ML estimates for possibly hypothetical materials.

Within ML-HSE06 with spin–orbit coupling, the ZnCdTe (Zn content 75%)/InSb heterojunction, (110) orientation, at the in-plane lattice constant of InAs (remark: this method failed a lab check) is found to have a valence band offset of Zn0.75Cd0.25Te with respect to InSb of -1.0 eV.